compound	functional	remark	W_sep [J/m2]
Fm-3m Ag(111) on I4/mmm Mn2Au(110), fit 2	ML-r2SCAN+rVV10	this method failed a lab check	2.4
BaF2(111) (Fm-3m) with a SrF2(110) (Fm-3m) overlayer	ML-r2SCAN+rVV10	this method failed a lab check	0.6
Fm-3m SrS(100) on P-3m1 La2O3(0001)	ML-r2SCAN+rVV10	this method failed a lab check	0.7
Fm-3m CaO(100) on Pnma BaSi2O5(100)	ML-r2SCAN+rVV10	this method failed a lab check	0.5
Cmcm YGe(001) on Fm-3m Al(100), fit 4	ML-r2SCAN+rVV10	this method failed a lab check	1.7
TbNiSb(110) (F-43m) with an Ag(111) (Fm-3m) overlayer	ML-r2SCAN+rVV10	this method failed a lab check	1.8
PbBi2S4(001) (Pnma) with an Au(100) (Fm-3m) overlayer	ML-r2SCAN+rVV10	this method failed a lab check	1.0
La2SiO5(10-1) (P2_1/c) with a CrSi2(10-10) (P6_222) overlayer, lattice match 2	ML-r2SCAN+rVV10	this method failed a lab check	1.5